A fitted model's guesses (not first-principles results):

With ML-r2SCAN+rVV10, we obtain for non-crystalline GeTeSe (atomic ratio Ge:Te:Se = 41:13:46) (remark: a learned potential made the glass) an elastic modulus (E) of 22.9 GPa.

With ML-DFT (r2SCAN), we obtain for a (101) slab of rhodium tin arsenide Rh₂SnAs [P2₁/m] a vacuum work function of 4.75 eV.